Properties predicted by machine learning for possibly hypothetical materials:

Crystal; Space group; Case; Method; Remark; Result
ML ZrSe₂ contacted by Ni(111); -; -; ML-r²SCAN+rVV10 with HSE06 band edges; this method failed a lab check; electron barrier height 0.30 eV
ordered CdTe₀.₇₅Se₀.₂₅; Pmn2₁; Znᵢ defect, in the growth limit that most favours this defect; ML-r²SCAN+rVV10 with HSE06 band edges; further charges may be stable; midgap formation energy 1.22 eV
CoLi5ZnS2; I-4m2; -; ML-r2SCAN meta-GGA; -; heat of formation -0.81 eV atom⁻¹
tetragonal ThOTe(001) with a monoclinic La₂Si₂O₇(001) overlayer; -; -; ML-r²SCAN+rVV10; this method failed a lab check; interface separation energy 0.36 J/m2